Surrogate-model predictions

compound & space group & system & theory & remark & result \\
\hline
C-type Sc2O3 & - & Mn on Sc's site next to a vacancy of Sc & ML-HSE06 & - & fixed-charge binding energy (q = -5) -1.35 eV \\
wurtzite AlN & - & As at a site normally held by N paired with an extra K atom between lattice sites at nearest-neighbour distance & surrogate HSE06 & - & complex binding energy, As_N(+3) + K_i(+1) → As_N–K_i(+4) -0.9 eV \\
SiC & P63mc & Hf hopping via vacancies, 4H, on Si's site, paired with a vacancy of Si, charge +4 & ML-predicted r2SCAN & - & migration barrier 4.34 eV \\
Ge & Fd-3m & interstitial Ni with charge +1, diamond-cubic & ML-estimated HSE06 & - & kinetic barrier to long-range diffusion 0.16 eV \\
HfO2 & Pca21 & Sc substituting for Hf next to substitutional N on the O site & surrogate HSE06 & shallow levels aren't counted & transition level above valence band (+3/+2) 1.34 eV \\
α-Al2O3 & - & substitutional La on the Al sublattice paired with a Mo atom occupying an Al site & estimated HSE06 & - & energy gain upon La_Al(0) + Mo_Al(+3) → La_Al–Mo_Al(+3) 0.42 eV \\
Hf0.5Zr0.5O2 in hafnia's polar orthorhombic form, with Hf and Zr in alternate (001) planes & - & nearest-neighbour configuration of substitutional Sr on the Zr site and Al on the Zr sublattice & ML-HSE06 & - & fixed-charge binding energy for Al_Zr(-1) + Sr_Zr(-2) → Al_Zr–Sr_Zr(-3) 0.09 eV \\
hexagonal GaN & - & 1NN complex of Zn at a site normally held by Ga with Re at a site normally held by Ga & ML-predicted HSE06 & shallow levels aren't counted & transition level above valence band (+2/+1) 1.1 eV \\